Rough figures, taken from calculations and perturbed at random.

When the vacancy–Si complex (V_Zn–Si_Zn) in wurtzite zinc oxide (P63mc) is treated with approximate HSE, the (+1/0) thermodynamic transition level below the conduction band edge is about 1.88 eV.
The value we adopt for the approximate HSE complex binding energy (neutral defects, positive = bound) of Cd on Ga's site next to Sn on Ga's site in wurtzite GaN (P63mc) is about 3.8 eV.
We consider the Zr–N complex (Zr_Ga–N_O) in β-gallium(III) oxide (C2/m), for which the approximate HSE metastable (+4/+3) thermodynamic transition level below the conduction band edge is about 3.4 eV.
Q: What is the approximate r²SCAN ideal work of separation with unrelaxed surfaces for the TaSi3/a-Al2O3 interface (remark: a learned potential made the glass)? A: 1.5 J/m2.
The approximate r²SCAN prediction for the E_seg per defect of the Ru (10-15) GB + 2 C (interstitial, sites 1 and 3) is about -1.6 eV.
Note that the approximate r²SCAN E_seg at the most stable site for a solid solution of arsenic in ruthenium at a temperature of 550 K is -1.6 eV.
Modelling N on O's site next to interstitial Li in α-quartz SiO2 (P3221) with approximate HSE, one finds that the complex binding energy (neutral defects, positive = bound) is 5.52 eV.
For the hydrogen interstitial at the interface between In0.5Ga0.5P and the GaAs(001) substrate (areal density 1.56 × 10¹⁴ cm⁻²), the segregation energy from bulk In0.5Ga0.5P at the approximate HSE level of theory is about 0.0 eV.
Approximate HSE06+SOC predicts the VBO (Zn0.3125Cd0.6875S − Ge) for Zn0.3125Cd0.6875S/Ge on Ge(110) to be about -2.26 eV.
Approximate r²SCAN | Sc substituting for Al, Ga or In at the In0.5Al0.5As/In0.5Ga0.5As(001) interface (areal density 1.44 × 10¹⁴ cm⁻²) | energy at the Ga site in bulk In0.5Ga0.5As relative to the main interface site | 0.01 eV
If approximate HSE is used for Mg on Zr's site next to Sc on Zr's site in monoclinic ZrO2 (P21/c), the resulting metastable (−1/−2) thermodynamic transition level below the conduction band edge is 3.11 eV.
For the (+4/+3) thermodynamic transition level below the conduction band edge for N on O's site next to Y on La's site in hexagonal La2O3 (P-3m1) (remark: the host may rearrange around N_O–Y_La(+4); the host may rearrange around N_O–Y_La(+3)), the approximate HSE value is 3.97 eV.
